Surrogate-model predictions:

1. Au₂Ga₂SeS₃ (space group P1): ML-HSE06 estimated E_g 2.3 eV
2. CdIn10SiTe12Se6 (space group P1): ML-HSE06 estimated E_g 1.6 eV
3. CoGa₂Zr₃(PO₄)₆ (space group P1): ML-HSE06 estimated E_g 4.3 eV
4. K2Rb2CaCoF8 (space group Pbam): ML-HSE06 estimated E_g 5.0 eV
5. RaBi₂S₄ (space group Pnma): ML-HSE06 estimated E_g 1.9 eV
6. RbMgBi (space group P4/nmm): ML-HSE06 estimated E_g 0.9 eV
7. Y₅Ag₂Sb₇S₇ (space group Imm2): ML-HSE06 estimated E_g 0.0 eV
8. AgCaGaS₃ (space group R3m): ML-HSE06 estimated E_g 1.1 eV
9. Ba₂Pt₃RhO₁₂ (space group R-3m): ML-HSE06 estimated E_g 0.0 eV
10. Zn₂CdBr₆ (space group C2/c): ML-HSE06 estimated E_g 4.0 eV
11. CeMnTe (space group P4/nmm): ML-HSE06 estimated E_g 0.1 eV
12. Mo15Se19 (space group P63/m): ML-HSE06 estimated E_g 0.0 eV
13. C13H9N3O (space group Cc): ML-HSE06 estimated E_g 3.3 eV
14. SrMgSc₂O₅ (space group P4/mmm): ML-HSE06 estimated E_g 3.9 eV
15. La4N2Te2O (space group C2/m): ML-HSE06 estimated E_g 1.6 eV
16. PdBiSe₃ (space group P2₁/m): ML-HSE06 estimated E_g 0.0 eV